# Predictions of a model fitted to DFT for materials that may not exist (not first-principles results)

In0.5Al0.0625Ga0.4375As–Al0.125Ga0.875As0.5625Sb0.4375 heterointerface, pseudomorphic on Cd0.125Mg0.875Se(110) by ML-HSE06 + spin-orbit coupling (remark: this method failed a lab check) -> conduction-band edge of Al0.125Ga0.875As0.5625Sb0.4375 above that of In0.5Al0.0625Ga0.4375As 0.4 eV
NaFO4·3H2O (space group P6_3mc) by ML-r²SCAN+rVV10 -> predicted band gap 3.9 eV
Cu2ZnGeS4 (space group I-4), Ag on Zn's site, in the growth that favours it most by ML-r²SCAN with HSE06 band edges (remark: further charges may be stable) -> formation energy for E_F in the middle of the band gap 0.1 eV
Ti3Cu4/CdTe(001) Schottky contact by ML-r2SCAN -> interfacial energy σ 0.2 J m⁻²
K(110) bonded to BaWO4(101) by ML-r²SCAN+rVV10 (remark: this method failed a lab check) -> W_sep 0.3 J m⁻²
amorphous Y0.23In0.17Sb0.15Se0.45 by ML-r²SCAN+rVV10 (remark: a learned potential made the glass) -> elastic modulus 39 GPa
GaAgSeS (space group Cc) by ML-r2SCAN (remark: without LO-TO splitting) -> highest-frequency Γ mode without LO–TO splitting 344 1/cm
PdTe2/ML MoSSe (Se side down) by ML-r²SCAN+rVV10 with HSE06 band edges (remark: this method failed a lab check) -> n-type SBH 1.1 eV